Estimates, from a fitted model

# ML-estimated bandgap [eV]; ML-estimated thermal conductivity κ [W/(cm K)]; ML-estimated volume per atom [Å³]
BeSiAs2: 1.7, 0.63, 18.7
Ba0.4Sr1.6ZnWO6: 3.6, 0.0221, 12.8
HInP2Se6: 2.1, 0.0125, 24
GdKGeS4: 3.3, 0.0130, 25
Hg2Cu3NaO6: 1.5, 0.0247, 13.0
Na6PBrO5 (Cc): 5.0, 0.0166, 15.0
MgGeSb2: 0.9, 0.065, 30
Zn0.93Be0.07Te: 2.4, 0.062, 28
Cu2SnTeSe2: 0.66, 0.0166, 25
Cd2LuSiN: 0.78, 0.094, 17.5
Sb1.98Ni0.02S3: 1.7, 0.0118, 24
CsNb3Mo0.5Se1.5O12: 3.2, 0.0150, 15.2
Y2SO6: 6.9, 0.0431, 12.0
Cd4O3: 1.4, 0.0260, 15.4
RbH3S2O6: 6.6, 0.0121, 13.5
In4GeS5: 1.8, 0.0122, 24
Ca2In0.02Sc0.98SbO6: 3.8, 0.0426, 12.2
Sb0.91Bi0.09SI: 1.8, 0.0077, 30
CdNdSbO: 1.4, 0.0196, 22
CuTi1.33Sn0.67S4: 0.53, 0.0093, 19.1
Mg0.97SiFe0.03O3: 4.8, 0.077, 10.0
Hg3Rb2Ge2O8 (C2): 3.0, 0.0123, 17.2
NiSi3As3: 0.8, 0.054, 18.5
Mn2TeS: 2.2, 0.0216, 23